* Na₂BeSiSe₄ (#161): ML-HSE06 clamped-ion dielectric permittivity ε(∞) 4.7
* MgGa₂TeS₃ (#1): ML-HSE06 clamped-ion dielectric permittivity ε(∞) 5.5
* Sr₂MnGe₂O₈ (#12): ML-HSE06 clamped-ion dielectric permittivity ε(∞) 3.6
* Si₃Ge₃N₈ (#5): ML-r2SCAN r2SCAN electronic dielectric constant 4.6
* Tb(SeO₃)Br (#62): ML-r2SCAN clamped-ion dielectric permittivity ε(∞) 3.3
* Ba₂TiS₃F₂ (#129): ML-HSE06 clamped-ion dielectric permittivity ε(∞) 4.8
* C24H18N6O2 (Pna21): ML-r²SCAN+U and HSE06 clamped-ion dielectric permittivity ε(∞) 3.1
* C₁₀H₁₇N₃O₅ (#2): ML-r²SCAN and r²SCAN+rVV10 clamped-ion dielectric permittivity ε(∞) 2.6
* CuPO₄ (#15): ML-HSE06 clamped-ion dielectric permittivity ε(∞) 4.2
* Ga₄Sb₃P (#3): ML-r2SCAN clamped-ion dielectric permittivity ε(∞) 14
* CaSi₄(AsO₄)₆ (#9): ML-r2SCAN r2SCAN electronic dielectric constant 2.7
* Cs2CeAl2HgTe7 (C2): ML-r2SCAN r2SCAN electronic dielectric constant 6.8
* Bi₂Te₃O₁₂ (#164): ML-HSE06 clamped-ion dielectric permittivity ε(∞) 4.1
* Zn₂TeSe (#122): ML-HSE06 clamped-ion dielectric permittivity ε(∞) 6.8
* TaO(PO₄) (#5): ML-r2SCAN clamped-ion dielectric permittivity ε(∞) 3.6
* GaNbO₄ (#82): ML-HSE06 clamped-ion dielectric permittivity ε(∞) 2.4
* YBi3(AsO4)4 (P-4): ML-r²SCAN+U and HSE06 clamped-ion dielectric permittivity ε(∞) 4.2
* Ca₂InMoO₆ (#14): ML-HSE06 clamped-ion dielectric permittivity ε(∞) 4.5
* Ac₂LuTl₃Te₃O₁₈ (#2): ML-r2SCAN clamped-ion dielectric permittivity ε(∞) 4.3
* Na3Ag14IBr18 (Cm): ML-r2SCAN r2SCAN electronic dielectric constant 4.3
* Pr₃AlIn₃GaO₁₂ (#2): ML-HSE06 clamped-ion dielectric permittivity ε(∞) 4.0
* AgC2O2 (P21/c): ML-r2SCAN r2SCAN electronic dielectric constant 4.3
* C₂₂H₂₂O₄ (#2): ML-r2SCAN r2SCAN electronic dielectric constant 3.0
* MgScInSe3 (Cmcm): ML-HSE06 clamped-ion dielectric permittivity ε(∞) 7.7
* Bi₄GeTe₆S (#164): ML-r²SCAN and r²SCAN+rVV10 clamped-ion dielectric permittivity ε(∞) 25
* VNi₂O₇ (#4): ML-HSE06 clamped-ion dielectric permittivity ε(∞) 7.5
* LaAgTe₂ (#10): ML-HSE06 clamped-ion dielectric permittivity ε(∞) 8
* CuZnGeO4 (Imma): ML-r²SCAN and HSE06 clamped-ion dielectric permittivity ε(∞) 4.0
* Sc2GaH9 (P-3m1): ML-HSE06 clamped-ion dielectric permittivity ε(∞) 5.9
* YGaSO₆ (#149): ML-HSE06 clamped-ion dielectric permittivity ε(∞) 3.4
* K₂PaF₇ (#15): ML-HSE06 clamped-ion dielectric permittivity ε(∞) 2.3
* SrAsO₃ (#2): ML-HSE06 clamped-ion dielectric permittivity ε(∞) 2.9